Estimates for ideal, clean interfaces

{"formula": "film of LaPt2 (111) on WC (10-10)", "xc": "estimated r²SCAN+rVV10", "work of interfacial separation [J/m^2]": 3.49}
{"formula": "film of LuS (100) on PdTe (0001)", "xc": "estimated r²SCAN+rVV10", "work of interfacial separation [J/m^2]": 2.12}
{"formula": "P-6m2 WC(11-20) on P4/mmm NbRu(101)", "xc": "estimated r²SCAN+rVV10", "work of interfacial separation [J/m^2]": 5.01}
{"formula": "film of Co2Si (001) on Pt3Si (11-1)", "xc": "estimated r²SCAN+rVV10", "work of interfacial separation [J/m^2]": 3.81}